Estimated by a model fitted to DFT

1. Ni(110) (Fm-3m)/Mn3Ga(001) (I4/mmm): ML-predicted r2SCAN+rVV10 work of separation per unit area 4.14 J m⁻²
2. Fm-3m Ag(111) on Fm-3m LiF(100): ML-predicted r2SCAN+rVV10 (remark: this method failed a lab check: work of separation) work of separation per unit area 0.33 J m⁻²
3. CoAl(111) (Pm-3m)/Pb(111) (Fm-3m): ML-predicted r2SCAN+rVV10 work of separation per unit area 2.69 J m⁻²
4. Zr3Ge(100) (P4_2/n)/HfW2(100) (Fd-3m): ML-predicted r2SCAN+rVV10 work of separation per unit area 4.78 J m⁻²
5. Sm(0001) (P6_3/mmc)/Cr3C(011) (Pnma): ML-predicted r2SCAN+rVV10 work of separation per unit area 3.62 J m⁻²
6. MoSi2(001) (I4/mmm)/AuZn(110) (Pm-3m): ML-predicted r2SCAN+rVV10 work of separation per unit area 2.24 J m⁻²
7. FeRh(100) (Pm-3m)/Ti(10-11) (P6_3/mmc): ML-predicted r2SCAN+rVV10 work of separation per unit area 4.56 J m⁻²
8. TaSi2(0001) (P6_422)/In(110) (I4/mmm): ML-predicted r2SCAN+rVV10 work of separation per unit area 1.8 J m⁻²
9. SrPd5(0001) (P6/mmm)/NdMg2(111) (Fd-3m): ML-predicted r2SCAN+rVV10 work of separation per unit area 3.82 J m⁻²
10. ScB2(10-11) (P6/mmm)/RuSb2(010) (Pnnm): ML-predicted r2SCAN+rVV10 (remark: this method failed a lab check: work of separation) work of separation per unit area 2.01 J m⁻²
11. NbB(111) (Cmcm)/TaC(100) (Fm-3m): ML-predicted r2SCAN+rVV10 work of separation per unit area 3.06 J m⁻²
12. V8N(100) (P4_2/mnm)/Bi2O2Se(103) (I4/mmm): ML-predicted r2SCAN+rVV10 (remark: this method failed a lab check: work of separation) work of separation per unit area 3.34 J m⁻²
13. K(110) (Im-3m)/ScB2(10-11) (P6/mmm): ML-predicted r2SCAN+rVV10 work of separation per unit area 0.93 J m⁻²
14. Mo(110) bonded to rutile-type TiO2(101): ML-predicted r2SCAN+rVV10 (remark: this method failed a lab check: a work of adhesion's change between two substrates) interface separation energy 2.5 J m⁻²
15. Zn(0001) on PbF2(111) (fluorite structure): ML-predicted r2SCAN+rVV10 (remark: this method failed a lab check: a work of adhesion's change between two substrates) interface separation energy 0.42 J m⁻²
16. CuCrO2(1-102) (R-3m)/GeSe(100) (Pnma): ML-predicted r2SCAN+rVV10 work of separation per unit area 0.59 J m⁻²
17. YZn(110) (Pm-3m)/RbTmS2(10-14) (R-3m): ML-predicted r2SCAN+rVV10 (remark: this method failed a lab check: work of separation) work of separation per unit area 1.29 J m⁻²
18. SrS2(112) (I4/mcm)/Te(10-10) (P3_121): ML-predicted r2SCAN+rVV10 work of separation per unit area 0.51 J m⁻²
19. NiTe2(0001) (P-3m1)/HfTe5(010) (Cmcm): ML-predicted r2SCAN+rVV10 work of separation per unit area 0.28 J m⁻²
20. ZnCl2(100) (Pna2_1)/Li2PdO2(001) (Immm): ML-predicted r2SCAN+rVV10 work of separation per unit area 0.65 J m⁻²
21. P63/mmc CuS(0001) on P-3m1 Tm2O2S(0001): ML-predicted r2SCAN+rVV10 (remark: this method failed a lab check: work of separation) work of separation per unit area 1.46 J m⁻²
22. Cmce Ga(001) on P63/mmc Sr(0001): ML-predicted r2SCAN+rVV10 work of separation per unit area 2.15 J m⁻²
23. P4/nmm SnO(001) on P42/nmc HfO2(001): ML-predicted r2SCAN+rVV10 work of separation per unit area 0.29 J m⁻²
24. LaH2(111) (Fm-3m)/ZrO2(001) (P4_2/nmc): ML-predicted r2SCAN+rVV10 (remark: this method failed a lab check: work of separation) work of separation per unit area 1.58 J m⁻²
25. Sr(111) on Mo2C(101) (ζ-Fe2N structure): ML-predicted r2SCAN+rVV10 (remark: this method has passed no lab check, and failed one on pairs that react) interface separation energy 2.16 J m⁻²
26. Cmcm Zr3AlN(021) on Fm-3m YB12(111): ML-predicted r2SCAN+rVV10 work of separation per unit area 5.85 J m⁻²
27. RuO2(100) (P4_2/mnm)/TiSb2(110) (I4/mcm): ML-predicted r2SCAN+rVV10 work of separation per unit area 3.28 J m⁻²
28. Ca2PI(0001) (R-3m)/InP(111)A (F-43m): ML-predicted r2SCAN+rVV10 work of separation per unit area 0.53 J m⁻²
29. Pm-3m ThTe(110) on P21/c SrNb2O6(010): ML-predicted r2SCAN+rVV10 (remark: this method failed a lab check: work of separation) work of separation per unit area 1.63 J m⁻²
30. In(101) bonded to rutile-type SiO2(100): ML-predicted r2SCAN+rVV10 (remark: this method failed a lab check: a work of adhesion's change between two substrates) interface separation energy 0.33 J m⁻²
31. PtCoO2(01-12) (R-3m)/Sm2O2Te(103) (I4/mmm): ML-predicted r2SCAN+rVV10 (remark: this method failed a lab check: work of separation) work of separation per unit area 1.51 J m⁻²
32. P-3m1 ZrSe2(0001) on P-3m1 Tm2O2S(0001): ML-predicted r2SCAN+rVV10 work of separation per unit area 0.46 J m⁻²